Neural-network predictions for real and hypothetical materials (not simulated directly):

| formula | symmetry | case | theory | remark | result |
|---|---|---|---|---|---|
| monoclinic InTa3O9 | C2/c, No. 15 | - | ML-hybrid DFT (HSE06) | - | predicted VBM–CBM gap 5.30 eV |
| Pmc21 ScAlN2(110) [wurtzite (10-10)] on Pnma MoO3(100) | - | - | ML-r2SCAN+rVV10 with HSE06 band edges | - | valence band discontinuity ΔEv (positive if higher in ScAlN2) 2.32 eV |
| tetragonal PdCrPaO6 | P4_2nm, No. 102 | - | ML-r2SCAN and PBEsol+U | - | electronic dielectric constant 10.4 |
| LaCu4Au8 | I4/mmm | (110) surface | ML-DFT (r2SCAN) | - | WF 4.68 eV |
| orthorhombic MgInPSe | Pmm2, No. 25 | - | ML-hybrid DFT (HSE06) | - | predicted VBM–CBM gap 1.83 eV |
| triclinic Be3ZnGe4As4P4(1-10) surface | P-1, No. 2 | - | an ML model of the study of adsorption in HSE06+D4 (starting from r2SCAN's structures) | - | HSE06+D4 adsorption energy of sulfur -0.65 eV |
| amorphous Ti0.74Cu0.12H0.14 (2.401 g/cc) | - | - | ML-r2SCAN+rVV10 | a learned potential made the glass | elastic modulus (E) 113 GPa |
| monoclinic Pd6Sb | P2_1/c, No. 14 | - | ML-DFT (r2SCAN) | - | modulus of rigidity 37.6 GPa |
| Cs2PbSnBi2 | Pnma | - | ML-DFT (r2SCAN) | - | predicted VBM–CBM gap 1.09 eV |
| amorphous Te0.55Zr0.45O2 | - | - | ML-r2SCAN+rVV10 | a learned potential made the glass | elastic modulus (E) 63 GPa |
| trigonal Fe6Ge2B | P-3m1, No. 164 | neutral missing germanium atom, in the germanium-rich limit | ML-DFT (r2SCAN) | - | E_f 1.65 eV |
| monoclinic strontium tellurate (SrTeO4) | P2_1/c, No. 14 | holmium-for-strontium substitution, at the allowed chemical potentials that minimize its formation energy | ML-r2SCAN with HSE06 band edges | further charges may be stable | formation energy with the Fermi level at midgap 0.41 eV |
| Ca3PN(110) deposited on CdO(100) | - | - | ML-r2SCAN+rVV10 with HSE06 band edges | - | valence band discontinuity ΔEv (positive if higher in Ca3PN) 1.82 eV |
| triclinic C18H20CuN4Se6 | P-1, No. 2 | - | ML-r2SCAN+rVV10 | - | predicted VBM–CBM gap 0.67 eV |
| Hg0.0625Cd0.9375S0.3125Se0.5Te0.1875/Al0.3125Ga0.6875P0.125Sb0.875, pseudomorphic on InP(001) | - | - | ML-HSE06+SOC | this method failed a lab check | conduction band discontinuity ΔEc (positive if higher in Al0.3125Ga0.6875P0.125Sb0.875) 1.05 eV |
| Zr2WFe3 | P63/mmc | - | ML-DFT (r2SCAN) | - | plasma energy 2.34 eV |
| orthorhombic Ba6Au5Bi | Immm, No. 71 | - | ML-DFT (r2SCAN) | - | plasma energy 2.85 eV |
| CuAl2(110) on a HfS2(0001) substrate | - | - | ML-r2SCAN+rVV10 | this method failed a lab check | W_sep 0.61 J m-2 |
| tetragonal Sr3CaWS3O16 | P-4, No. 81 | calculated at 300 K | ML-DFT (r2SCAN) | - | lattice contribution to thermal conductivity in the isotopically pure limit 1.12 W m-1 K-1 |
| amorphous Ga42Te34Se24 | - | - | ML-r2SCAN+rVV10 | a learned potential made the glass | formation energy -0.39 eV per atom |
| orthorhombic ordered Li2Mg0.25Zn0.75GeTe4 | Cmm2, No. 35 | sodium-for-magnesium substitution, at the allowed chemical potentials that minimize its formation energy | ML-r2SCAN+rVV10 with HSE06 band edges | further charges may be stable | formation energy with the Fermi level at midgap 0.57 eV |
| orthorhombic Fe4NiAl5 | Pmmm, No. 47 | - | ML-DFT (r2SCAN) | - | predicted VBM–CBM gap 0.00 eV |
| fcc aluminum | - | La in dilute solid solution | ML-DFT (r2SCAN) | - | solution energy referenced to the solute's elemental chemical potential 0.45 eV |
| monoclinic Li2Ti2VN5 | Cc, No. 9 | - | ML-DFT (r2SCAN) | - | modulus of rigidity 83 GPa |